Estimates for ideal, clean interfaces

crystal, method, remark, result
fcc Rh(111)/tetragonal W2B(001), surrogate r2SCAN+rVV10, -, work of separation (WoS) 6.1 J/m²
orthorhombic PtGe(101)/cubic CuCl(110), surrogate r2SCAN+rVV10, this method failed a lab check: work of separation, work of separation (WoS) 1 J/m²
Cmcm Fe3Al2Si4(010) on Fm-3m Co2MnAl(110), surrogate r2SCAN+rVV10, -, work of separation (WoS) 3.4 J/m²
film of Ti(0001) on Ta-terminated ε-Fe2N-structured Ta2N(0001), surrogate r2SCAN+rVV10, "this method has passed no lab check, and failed one on pairs that react", interfacial cleavage energy 5.1 J/m²
α-Th(110)/cubic CdSe(110), surrogate r2SCAN+rVV10, this method failed a lab check: work of separation, work of separation (WoS) 2 J/m²
hexagonal NbN(10-10)/Pu2C3-type Y2C3(100), surrogate r2SCAN+rVV10, -, work of separation (WoS) 2.1 J/m²
film of Tl(0001) on berlinite-structured GaPO4(01−12), surrogate r2SCAN+rVV10, this method failed a lab check: a work of adhesion's change between two substrates, interfacial cleavage energy 0.3 J/m²
hexagonal MgTe(10-10)/cubic LiBr(100), surrogate r2SCAN+rVV10, -, work of separation (WoS) 0.4 J/m²
monoclinic CoGe(001)/zinc-blende ZnTe(110), surrogate r2SCAN+rVV10, this method failed a lab check: work of separation, work of separation (WoS) 1.4 J/m²
hexagonal Mo2GaC(0001)/cubic NbO(100), surrogate r2SCAN+rVV10, -, work of separation (WoS) 4.7 J/m²
Pbcn V2C(111) on P21/c HfO2(11-1), surrogate r2SCAN+rVV10, this method failed a lab check: work of separation, work of separation (WoS) 2.8 J/m²
I4/mmm Ca4P2O(001) on Cmcm KCuO2(010), surrogate r2SCAN+rVV10, -, work of separation (WoS) 0.9 J/m²